Estimates, from a fitted model

compound | ML-estimated θ_D [K]
intermetallic Zr2Ni0.36Fe0.64 (I4/mcm) is 241
NaAgWH4O6 is 249
LaSr0.6Ba0.4NiO4 is 374
intermetallic Mo6PdRh6 is 429
dysprosium cobalt phosphide Dy2Co12P7 (P-6) is 457
Sr2CuTe0.61W0.39O6 is 398
lithium antimonide LiSb3 is 197
barium cadmium ruthenium oxide BaCd3Ru4O12 is 411
TiAgBi is 180
calcium iron selenide CaFe2Se3 is 218
calcium copper antimonide CaCu2Sb2 is 234
zinc calcium nitride ZnCa3N is 367
praseodymium terbium copper telluride Pr0.5Tb0.5Cu0.4Te2 (Pbcm) is 200
intermetallic BaAl2Pd2 is 229
strontium boride Sr5B3 is 204
scandium palladium germanide ScPd2Ge is 264